Compound	Symmetry	Theory	Interband ε2 (2 eV)
Hf2WAg	P4/mmm	ML-r2SCAN	16.7
Na3Eu4Nb8ZnO24	Imm2	ML-r2SCAN+U	0.70